Values estimated by a neural network (not first-principles results):

Calculations on LaxBi1−xScO3 (x = 0.5)/SrHfO3, pseudomorphic on SrZr0.75Sn0.25O3(001) with an ML model of a dielectric-dependent hybrid+SOC (remark: this method failed a lab check) yield an electron barrier from the first layer into the second of 1.47 eV.